Estimates, from a fitted model

For each compound: ML-estimated enthalpy of formation [eV per atom]; ML-estimated compression modulus [GPa]
DyFe2H2ClO5: -1.99, 90
triclinic CuGeS3 (No. 2): -0.41, 32
V0.73Ti0.27O2: -2.71, 160
Nd2O4Ba: -3.50, 100
VZn2HO5: -1.91, 80
Pt5Eu: -0.52, 180
Li8GeTe6: -0.92, 24
PdAg3NaK2Se4: -0.67, 33
WAu2O6: -0.91, 79
SrK2H4: -0.41, 19
tetragonal Ce3Al2 (No. 136): -0.40, 44
Tb2Te5Se6: -0.77, 34
TlLiSe2: -0.66, 32
BaSb: -1.13, 31
PrKCl4: -2.58, 26
Cr3Sb: -0.05, 120
Cs0.04Fe2H15.46S3O19.75: -1.27, 30
Bi6Rb9Br5O11: -1.60, 24
Mn2SeO4: -1.62, 76
Fe2In2Nb2O11: -2.26, 180
AuAl2Mg: -0.39, 90
cubic OsTa3 (No. 223): -0.32, 270
Zn4P2O9: -2.26, 73
Sn5CrO8: -1.75, 46